ML-HSE06 predicts that Sc2ZrO5 in P-1 has a birefringence of 0.05.
ML-HSE06, on the structure from r²SCAN, of the electrons alone, at long wavelengths gives Y2MgHfO6 in P21/m a birefringence of 0.06.